Calculated results with some random noise added

Task: estimate the approximate hybrid DFT (HSE06) result for B_{C}–P_{Si} in 3C-SiC [F-43m, no. 216].
Answer: pairing energy (B_{C}^- + P_{Si}^+ ⇌ (B_{C}–P_{Si})^0, energy cost of separating the pair) 1.43 eV

Q: What does approximate hybrid DFT (HSE06) give for a vacancy of Al next to a vacancy of As in zinc-blende AlAs [F-43m] (remark: v_Al can rearrange into a lower defect)?
A: The pairing energy (V_{Al}^- + V_{As}^+ ⇌ (V_{Al}–V_{As})^0, energy cost of separating the pair) is 2.3 eV.

Q: What does approximate hybrid DFT (HSE06) give for Y_{Al}–Zr_{Al} in wurtzite AlN?
A: The pairing energy (Y_{Al}^0 + Zr_{Al}^+ ⇌ (Y_{Al}–Zr_{Al})^+, energy cost of separating the pair) is 0.19 eV.

Task: estimate the approximate hybrid DFT (HSE06) result for In_{Si}–Cr_{i} in c-Si.
Answer: pairing energy (neutral pair from neutral constituents, energy cost of separating the pair) 1.73 eV

Task: estimate the approximate hybrid DFT (HSE06) result for Ca_{Hf}–Ti_{Hf} in monoclinic HfO2 (remark: the host may rearrange around Ca_Hf–Ti_Hf(+1); the host may rearrange around Ca_Hf(0)).
Answer: pairing energy (Ca_{Hf}^0 + Ti_{Hf}^+ ⇌ (Ca_{Hf}–Ti_{Hf})^+, energy cost of separating the pair) 0.39 eV

Task: estimate the approximate hybrid DFT (HSE06) result for Al_{Ga}–Sc_{Ga} in hexagonal GaN.
Answer: pairing energy (neutral pair from neutral constituents, energy cost of separating the pair) -0.04 eV

Task: estimate the approximate hybrid DFT (HSE06) result for As on C's site next to Sn on C's site in C [Fd-3m] (remark: As_C–Sn_C(0) may not be converged).
Answer: pairing energy (neutral pair from neutral constituents, energy cost of separating the pair) -2.53 eV

Task: estimate the approximate hybrid DFT (HSE06) result for F_{O}–F_{i} in bixbyite In2O3 [Ia-3, no. 206] (remark: F_i can rearrange into a lower defect).
Answer: pairing energy (Fermi energy at mid-gap, energy cost of separating the pair) 0.61 eV

Task: estimate the approximate hybrid DFT (HSE06) result for F_{O}–H_{i} in cubic Sc2O3.
Answer: pairing energy (Fermi energy at mid-gap, energy cost of separating the pair) 0.11 eV

Q: What does approximate hybrid DFT (HSE06) give for C_{O}–Y_{Al} in α-Al2O3 (remark: C_O–Y_Al(+6) may not be converged; the host may rearrange around C_O–Y_Al(+6); C_O(+6) may not be converged)?
A: The pairing energy (Fermi energy at the valence band edge, energy cost of separating the pair) is 0.11 eV.

Q: What does approximate hybrid DFT (HSE06) give for Hf_{Al}–Si_{Al} in rhombohedral perovskite AlLaO3?
A: The pairing energy (Hf_{Al}^+ + Si_{Al}^+ ⇌ (Hf_{Al}–Si_{Al})^2+, energy cost of separating the pair) is -0.35 eV.